Surrogate-model predictions

Compound; Space group; System; Theory; Remark; Result
Si-I; -; complex of Ag occupying one Si site and the Pd-on-Si substitution at nearest-neighbour separation; ML-predicted HSE06; shallow levels aren't counted; +1/0 ionization level above the VBM 0.32 eV
cubic In2O3; -; Y_In-O_i complex; ML-estimated HSE06; shallow levels aren't counted; 0/-2 ionization level above the VBM 2.44 eV
3C-SiC; F-43m; Ba on C's site next to Pd on C's site; ML-HSE06; shallow levels aren't counted; 0/-1 thermodynamic level (from VBM) 1.71 eV
α-quartz SiO2; P3221; Mg on Si's site next to interstitial Na; ML-HSE06; shallow levels aren't counted; +1/0 ionization level above the VBM 1.46 eV
rock-salt MgO; -; tin substituting for magnesium beside a F_O substitution; surrogate HSE06; shallow levels aren't counted; E(0/-1) − E_VBM 6.1 eV
monoclinic HfO2; P21/c; C_Hf substitution paired with a Cr atom at an interstitial site; estimated HSE06; shallow levels aren't counted; ε(+2/+1) − E_V 2.94 eV
cubic BAs; F-43m; Ta_B substitutional defect paired with I occupying one As site at nearest-neighbour distance; ML-estimated HSE06; shallow levels aren't counted; ε(+3/+2) above the valence band maximum 0.02 eV
wurtzite AlN; -; Lu on Al's site next to a vacancy of N; ML-HSE06; shallow levels aren't counted; transition level above valence band (0/-1) 4.34 eV